Surrogate-model predictions

According to ML-r2SCAN+rVV10, the NbIr(101) (P4/mmm)/NbAu<sub>2</sub>(10-11) (P6/mmm) interface has a work of interfacial separation of 4 J/m².
According to ML-r2SCAN+rVV10, the Ni<sub>3</sub>P(110) (I-4)/FeAs<sub>2</sub>(101) (Pnnm) interface (remark: this method failed a lab check: work of separation) has a work of interfacial separation of 2.18 J/m².
According to ML-r2SCAN+rVV10, the PdHg(111) (P4/mmm)/Na(110) (Im-3m) interface has a work of interfacial separation of 1.54 J/m².
At the ML-r2SCAN+rVV10 level, the SrGa<sub>4</sub>(101) (I4/mmm)/Nb<sub>2</sub>B<sub>3</sub>(010) (Cmcm) interface shows a work of interfacial separation of 3.08 J/m².
According to ML-r2SCAN+rVV10, the CaMoO<sub>4</sub>(112) (I4<sub>1</sub>/a)/SrZrN<sub>2</sub>(10-14) (R-3m) interface has a work of interfacial separation of 1 J/m².
At the ML-r2SCAN+rVV10 level, Pm-3m ZrRh3(100) on I4/mcm CuAl2(211) shows a work of interfacial separation of 5.09 J/m².
According to ML-r2SCAN+rVV10, the As(0001) (R-3m)/Zr<sub>5</sub>Al<sub>3</sub>C(10-11) (P6<sub>3</sub>/mcm) interface has a work of interfacial separation of 2.42 J/m².
At the ML-r2SCAN+rVV10 level, the Ti<sub>8</sub>C<sub>5</sub>(01-12) (R-3m)/Sm(0001) (P6<sub>3</sub>/mmc) interface shows a work of interfacial separation of 2.57 J/m².